## Tb2O2Te(102) covered by BeAl2O4(100)
ML-r²SCAN+rVV10 results
remark: this method failed a lab check
work of separation: 1.82 J/m^2

## amorphous SiO2-Ga2O3-ZrO2 (molar ratio 78.9:8.1:13)
ML-r²SCAN+rVV10 results
remark: a learned potential made the glass
energy of formation: -2.89 eV atom⁻¹

## As4Ga6O15 (P-1)
ML-r²SCAN results
effective mass (holes): 6.9 mₑ

## amorphous Hf0.6Sm0.4O1.8 on Ga2AsSb
ML-r²SCAN with hybrid band edges results
remark: a learned potential made the glass; this method failed a lab check; 4f levels left out
conduction band discontinuity (Hf0.6Sm0.4O1.8 relative to Ga2AsSb): 2.50 eV

## InB14Te2As6S12 (I-4m2)
ML-r²SCAN results
estimated energy band gap: 0.00 eV

## SrF2(111) covered by SnS(100)
ML-r²SCAN+rVV10 results
remark: this method failed a lab check
work of separation: 0.31 J/m^2

## amorphous Si57H21Ca11N11 (density 2.510 g/cm³)
ML-r²SCAN+rVV10 results
remark: a learned potential made the glass
Young's modulus of elasticity: 108 GPa

## lutetium magnesium manganese sulfide (Lu2Mg2Mn8S13) (P4_2/n), temperature: 300
ML-r²SCAN results
isotopically pure average lattice thermal conductivity at 300 K (r2SCAN, BTE): 1.87 W m⁻¹ K⁻¹